Properties predicted by machine learning for possibly hypothetical materials (not first-principles results):

formula & symmetry & functional & density [g/cm³] \\
\hline
VTa$_{3}$N & Amm2, orthorhombic & ML-r2SCAN & 14.1 \\
Cu3MoO6 & P-62m & ML-r²SCAN+U & 4.86 \\